Compound; Symmetry; Functional; Vibrational free energy at 1000 K [meV per atom]
Ge₇H₇NO₆Zn; #15; ML-r2SCAN+rVV10; -136
Ni₂LaCa₂; #71; ML-r2SCAN; -484
Pd₂Sn; #71; ML-r2SCAN; -479
SnMg₂SiAs₄; #82; ML-r2SCAN; -366